a face-centered cubic Pt(100)/rhombohedral Ca2PI(10-14) stack was studied in ML-r²SCAN+rVV10 with HSE06 band edges (remark: this method failed a lab check), where its barrier height ΦBn equals 0.94 eV. a Mo3Ga contact on BeTe(001) was studied in ML-r²SCAN with HSE06 band edges (remark: this method failed a lab check), where its barrier height ΦBn equals 2.09 eV. La3Mn2Ga3 in C2/m was studied in ML-DFT-r2SCAN, where its plasma frequency ωp equals 2.03 eV. The Pd_i defect in Y2MgPdO6 in P2_1/c was studied in ML-r²SCAN with HSE06 band edges (remark: further charges may be stable), where its trap level Et − Ev (+1/0) equals 2.39 eV.